1. GaN(000$\bar{1}$) contacted by CuGa$_2$: ML-r2SCAN with HSE06 band edges (remark: this method failed a lab check) barrier height Φ$_{Bn}$ 0.68 eV
2. Ca in Cu at 800 K: ML-r²SCAN grain-boundary segregation free energy ΔG$_{seg}$ -1.33 eV
3. MgNiSn (space group P4/nmm, tetragonal), (1 0 0) facet: ML-r²SCAN surface energy per unit area 1.05 J/m2
4. Ca3Al2Si3O12 (space group Ia-3d), Cu on Ca's site: ML-HSE06 (remark: further charges may be stable) (1−/0) level relative to the valence band maximum 3.55 eV
5. ScTiV$_2$ (space group Fm$\bar{3}$m, cubic), (1 1 1) facet: ML-r2SCAN+rVV10 surface energy per unit area 1.87 J/m2
6. Fe$_4$Hf$_3$NbRh$_8$ (space group C2, monoclinic): ML-r²SCAN ΔH$_f$ -0.55 eV/atom
7. Sb(01$\bar{1}$2)/single-layer GeS junction: ML-r2SCAN+rVV10 with HSE06 band edges (remark: this method failed a lab check) barrier height Φ$_{Bn}$ 1.14 eV
8. monolayer WSi2N4 on Td-WTe2: ML-r2SCAN+rVV10 work per unit area to rigidly separate the interface 0.27 J/m2
9. PSY$_2$ (space group R$\bar{3}$m, rhombohedral), neutral $\mathrm{V_{S}}$ defect, S-rich: ML-r2SCAN+rVV10 E$_{form}$ 5.14 eV
10. AlRhSc (space group Pnma, orthorhombic), (1 2 1) facet: ML-r²SCAN work function Φ 3.99 eV
11. La$_2$MoO$_6$Sr (space group P2$_1$/c, monoclinic): ML-r²SCAN hole effective mass 9.6 m_0
12. bilayer TaMn2Te3: ML-r2SCAN+rVV10 (remark: this method failed a lab check) work of adhesion 0.333 J/m2
13. AsRh$_2$Sn (space group P$\bar{6}$m2, hexagonal): ML-r²SCAN K$_0$ 160 GPa
14. InSe$_{12}$Sr$_3$Y$_3$ (space group Cmc2$_1$, orthorhombic): ML-HSE06 ε$_∞$ 7.29
15. B$_8$H$_6$N$_6$P$_4$Sc$_{15}$ (space group R$\bar{3}$m, rhombohedral): ML-HSE06 estimated electronic band gap 0.00 eV
16. HfO$_2$ (space group P4/nmm, tetragonal), (1 0 0) facet: ML-r²SCAN ionisation energy 6.57 eV
17. GeNa$_2$O$_4$Rb$_2$ (space group Pbca, orthorhombic): ML-HSE06 estimated electronic band gap 4.66 eV
18. Gd$_2$Ge$_4$Nb$_3$ (space group R3, rhombohedral): ML-r²SCAN electrical resistivity at 300 K 95 micro-ohm cm
19. Ni3Sb (space group Pm-3m), (100) surface: an ML model of the study of adsorption in HSE06+D4 (starting from r2SCAN's structures) adsorption energy ΔE_N calculated with HSE06+D4 -0.32 eV
20. C$_2$CuF$_{12}$Fe$_2$GeO$_4$ (space group C2/c, monoclinic): ML-r2SCAN+rVV10 ΔH$_f$ -2.15 eV/atom
21. melt-quenched amorphous SnO$_2$-In$_2$O$_3$-WO$_3$ (28 mol% WO$_3$ and 22 mol% In$_2$O$_3$, balance SnO$_2$): ML-r2SCAN+rVV10 (remark: a learned potential made the glass) E 96 GPa
22. Mg$_3$Na$_2$Te$_4$ (space group Pm, monoclinic), (0 0 1) facet: ML-r2SCAN+rVV10 ionisation energy 4.42 eV
23. γ-Ni, dilute solid solution of manganese: ML-r²SCAN dissolution energy from the elemental solute -0.43 eV
24. ThPa2O6 (space group P-3m1), (10-10) surface: ML-r²SCAN work function Φ 2.59 eV